monoclinic cesium zirconium vanadium selenide (Cs2Zr2VSe6) (space group C2/m) by ML-r2SCAN+rVV10 -> formation energy with SOC -1.54 eV atom⁻¹
P6GaBi (space group I-42m) by ML-r2SCAN meta-GGA -> formation energy with SOC -0.03 eV atom⁻¹
rhombohedral lithium strontium osmium nitride (Li3SrOsN3) (space group R-3) by ML-r2SCAN meta-GGA -> formation energy with SOC -0.60 eV atom⁻¹
orthorhombic gold palladium silicide (AuPdSi) (space group Amm2) by ML-r2SCAN meta-GGA -> formation energy with SOC -0.30 eV atom⁻¹
monoclinic CCd2Hf2Si2 (space group C2/m) by ML-r2SCAN meta-GGA -> formation energy with SOC -0.34 eV atom⁻¹
tetragonal intermetallic Sc3InCuBi (space group P-42m) by ML-r2SCAN meta-GGA -> formation energy with SOC -0.45 eV atom⁻¹
rhombohedral intermetallic Ni3Pd2 (space group R-3m) by ML-r2SCAN meta-GGA -> formation energy with SOC 0.06 eV atom⁻¹
tetragonal intermetallic RuPd12Bi3 (space group P4/mmm) by ML-r2SCAN meta-GGA -> formation energy with SOC -0.11 eV atom⁻¹
KV3Se8 (space group P6/mmm) by ML-r2SCAN+rVV10 -> formation energy with SOC -0.77 eV atom⁻¹
hexagonal rubidium neptunium plutonium telluride (Rb3Np2PuTe6) (space group P-6m2) by ML-r2SCAN+rVV10 -> formation energy with SOC -1.41 eV atom⁻¹
NbPt12Zn3 (space group P4/mmm) by ML-r2SCAN meta-GGA -> formation energy with SOC -0.47 eV atom⁻¹
Sc4Sb2AsP (space group P2/m) by ML-r2SCAN meta-GGA -> formation energy with SOC -1.34 eV atom⁻¹